Surrogate-model predictions

cubic Sc4C3(110) deposited on cubic BaSnO3(110) | estimated r2SCAN+rVV10 | work of separation 3.3 J/m²
rhombohedral CaPdF6(01-12) deposited on orthorhombic SrZnO2(001) | estimated r2SCAN+rVV10 | work of separation 1.3 J/m²
Ir(001)/TiC(001) stack | estimated r2SCAN+rVV10 (remark: this method has passed no lab check, and failed one on pairs that react) | work of separation 4 J/m²
tetragonal HfH2(101) deposited on tetragonal Sr2TiO4(110) | estimated r2SCAN+rVV10 (remark: this method failed a lab check: work of separation) | work of separation 1.2 J/m²